Calculated results with some random noise added

3C-SiC, interstitial N (Nᵢ) diffusion, q = 0, unpaired electrons: 1 by approximate HSE06 -> ΔEm for 3D migration 2.26 eV
In2O3 (space group Ia-3), Si migration by the vacancy mechanism, bixbyite, on In's site, paired with a vacancy of In, charge -2 by approximate r2SCAN -> ΔEm for 3D migration 2.23 eV